# Learned estimates of DFT results for real and hypothetical materials (not simulated directly)

At the ML-r2SCAN+D3 level, non-crystalline S-As-Ge (20 at.% As and 19 at.% Ge, balance S) (remark: a learned potential made the glass) shows a form. energy of -0.18 eV atom⁻¹.

According to ML-r2SCAN+D3, amorphous As33Sb22Ge12Ga19S14 (remark: a learned potential made the glass) has a form. energy of -0.16 eV atom⁻¹.